A fitted model's guesses (not calculations):

1. HfNb/a-Al₂O₃ interface: ML-DFT (r2SCAN) (remark: a learned potential made the glass) work per unit area to separate the interface without relaxation 3.6 J/m^2
2. Ba₆SrMg₂ (space group C2/m, #12): ML-DFT (r2SCAN) bulk modulus 10 GPa
3. Hf₁₅Ge₇Pb₅O₅₀ (space group C2/c, #15), C dopant on an O site (C_O): ML-r²SCAN with HSE06 band edges (remark: further charges may be stable) trap level Et − Ev (0/−1) 1.8 eV
4. gallium (Ga) (space group Fm3̄m, #225), O at infinite dilution: ML-DFT (r2SCAN) ΔH_sol (elemental solute reference) -0.9 eV
5. glassy magnesium aluminum tantalum oxide (Mg₀.₄₉Al₀.₄₁Ta₀.₁O₁.₃₅₅): an ML model of a learned potential density 3.8 g/cc
6. AgScO2 (space group P63/mmc): ML-DFT (r2SCAN) εs 12
7. Y₂CrCu₄P₄O₂ (space group I4/mmm, #139): ML-DFT (r2SCAN) plasma frequency ωp 2.7 eV
8. glassy tungsten zirconium silicon germanium oxide (W₀.₃₁Zr₀.₃Si₀.₂₆Ge₀.₁₃O₂.₃₁): ML-r²SCAN+rVV10 (remark: a learned potential made the glass) density 4.5 g/cc
9. SrYTe₂ (space group R3̄m, #166): ML-r²SCAN, quasi-harmonic to first order average linear CTE at room temperature (r2SCAN) 14 10⁻⁶/K
10. amorphous 70.5GeO2·13.6Ga2O3·15.9ZnO: ML-r²SCAN+rVV10 (remark: a learned potential made the glass) formation energy -1.8 eV per atom
11. crystalline Tc₃Pt/a-HfO₂ interface: ML-DFT (r2SCAN) (remark: a learned potential made the glass) work per unit area to separate the interface without relaxation 2.2 J/m^2
12. Y₃MnSiS₈ (space group P1̄, #2), neutral S vacancy defect (Vac_S), S-rich: ML-r²SCAN+rVV10 formation enthalpy 1.7 eV
13. film of P4₁2₁2 SiO₂(001) on R3̄m Sr₃P₂O₈(011̄2): ML-r²SCAN+rVV10 with HSE06 band edges valence band offset of SiO₂ with respect to Sr₃P₂O₈ -1.2 eV
14. GaSb₀.₅₆₂₅As₀.₄₃₇₅–In₀.₂₅Ga₀.₇₅As₀.₃₇₅P₀.₆₂₅ heterointerface, (001) orientation, at the in-plane lattice constant of InP: ML-HSE06 + spin-orbit coupling (remark: this method failed a lab check) valence band offset of GaAs₀.₄₃₇₅Sb₀.₅₆₂₅ with respect to In₀.₂₅Ga₀.₇₅As₀.₃₇₅P₀.₆₂₅ 0.5 eV
15. Sr₃Ag₂Hg₂P₄ (space group P3̄m1, #164): ML-DFT (r2SCAN) bulk modulus 60 GPa
16. SiGe with an a-In₀.₆Y₀.₄O₀.₉₁N₀.₃₉ overlayer: ML-r²SCAN with hybrid band edges (remark: a learned potential made the glass; this method failed a lab check) conduction band offset of In₀.₆Y₀.₄O₀.₉₁N₀.₃₉ with respect to SiGe -0.4 eV